SrPd3Ni (space group I4mm)
functional: ML-r2SCAN meta-GGA
average interband ε₂ between 800 and 2500 nm: 35.0

tetragonal Cr4FeCo5 (space group P4/mmm, #123)
functional: ML-r2SCAN meta-GGA
average interband ε₂ between 800 and 2500 nm: 35.3

tetragonal Sr2Sc2Cu3Pd2 (space group I4/mmm, #139)
functional: ML-r2SCAN meta-GGA
average interband ε₂ between 800 and 2500 nm: 29.8

tetragonal Au4Si (space group I4/m, #87)
functional: ML-r2SCAN meta-GGA
average interband ε₂ between 800 and 2500 nm: 46.9

Er3Al2C (space group Pnma)
functional: ML-r2SCAN meta-GGA
average interband ε₂ between 800 and 2500 nm: 28.3

La2CaMg (space group P4/mmm)
functional: ML-r2SCAN meta-GGA
average interband ε₂ between 800 and 2500 nm: 39.6

tetragonal Hf5MoRu4 (space group P4/mmm, #123)
functional: ML-r2SCAN meta-GGA
average interband ε₂ between 800 and 2500 nm: 28.8

orthorhombic Ca4Zn12GaRu4Pt3 (space group Pmc2_1, #26)
functional: ML-r2SCAN meta-GGA
average interband ε₂ between 800 and 2500 nm: 40.2

tetragonal MoNbAuPt (space group P4mm, #99)
functional: ML-r2SCAN meta-GGA
average interband ε₂ between 800 and 2500 nm: 47.5

trigonal MnSi4 (space group P3_121, #152)
functional: ML-r2SCAN meta-GGA
average interband ε₂ between 800 and 2500 nm: 20.1

monoclinic MnCo3As4 (space group P2/m, #10)
functional: ML-r2SCAN meta-GGA
average interband ε₂ between 800 and 2500 nm: 29.9

hexagonal YNi6Sn4 (space group P-6m2, #187)
functional: ML-r2SCAN meta-GGA
average interband ε₂ between 800 and 2500 nm: 34.9

orthorhombic La3NiRh2 (space group Cmmm, #65)
functional: ML-r2SCAN meta-GGA
average interband ε₂ between 800 and 2500 nm: 29.5

tetragonal MoZnSn4 (space group I4/mcm, #140)
functional: ML-r2SCAN meta-GGA
average interband ε₂ between 800 and 2500 nm: 27.1

cubic LaBaAl4 (space group F-43m, #216)
functional: ML-r2SCAN meta-GGA
average interband ε₂ between 800 and 2500 nm: 47.4

monoclinic LaRhSn (space group C2/m, #12)
functional: ML-r2SCAN meta-GGA
average interband ε₂ between 800 and 2500 nm: 27.4

Zr2SnGe6Ir2Se4 (space group I4/mmm)
functional: ML-r2SCAN meta-GGA
average interband ε₂ between 800 and 2500 nm: 15.3

orthorhombic MgPd4RhAs (space group Pmmn, #59)
functional: ML-r2SCAN meta-GGA
average interband ε₂ between 800 and 2500 nm: 42.9

orthorhombic HfTa2Si (space group Cmcm, #63)
functional: ML-r2SCAN meta-GGA
average interband ε₂ between 800 and 2500 nm: 34.8

Ni2In8Mn (space group C2/m)
functional: ML-r2SCAN meta-GGA
average interband ε₂ between 800 and 2500 nm: 61.4

In2Sc3Zn4 (space group C2/m)
functional: ML-r2SCAN meta-GGA
average interband ε₂ between 800 and 2500 nm: 28.3

tetragonal Pd7Al2Sn (space group I4/mmm, #139)
functional: ML-r2SCAN meta-GGA
average interband ε₂ between 800 and 2500 nm: 44.1

tetragonal Y3MgAu2 (space group P4/mmm, #123)
functional: ML-r2SCAN meta-GGA
average interband ε₂ between 800 and 2500 nm: 32.1

hexagonal Sc3N2S (space group P6_3/mmc, #194)
functional: ML-r2SCAN meta-GGA
average interband ε₂ between 800 and 2500 nm: 9.3

orthorhombic Sc3Ag4As4 (space group Immm, #71)
functional: ML-r2SCAN meta-GGA
average interband ε₂ between 800 and 2500 nm: 15.5

tetragonal VAl2Zn (space group P4/mmm, #123)
functional: ML-r2SCAN meta-GGA
average interband ε₂ between 800 and 2500 nm: 28.1

Sr2Au3InAl4 (space group P-4m2)
functional: ML-r2SCAN meta-GGA
average interband ε₂ between 800 and 2500 nm: 29.7

rhombohedral BaPtAuZn (space group R3m, #160)
functional: ML-r2SCAN meta-GGA
average interband ε₂ between 800 and 2500 nm: 33.5

rhombohedral EuGd3S4 (space group R-3m, #166)
functional: ML-r2SCAN meta-GGA
average interband ε₂ between 800 and 2500 nm: 23.0

tetragonal Zr4AgIn5 (space group P4/mmm, #123)
functional: ML-r2SCAN meta-GGA
average interband ε₂ between 800 and 2500 nm: 26.4

tetragonal BaNi2P2 (space group P4/nmm, #129)
functional: ML-r2SCAN meta-GGA
average interband ε₂ between 800 and 2500 nm: 21.1

Ca2IrCu8 (space group P4/mmm)
functional: ML-r2SCAN meta-GGA
average interband ε₂ between 800 and 2500 nm: 42.6